Surrogate-model predictions

Nb on the Zr site paired with a Cl interstitial defect (Nb_{Zr}–Cl_{i}) in m-ZrO2 was studied in surrogate HSE06, where its binding energy Eb (> 0 is attractive) for Nb_{Zr}^{-1} + Cl_{i}^{-1} -> (Nb_{Zr}-Cl_{i})^{-2} equals 0.23 eV.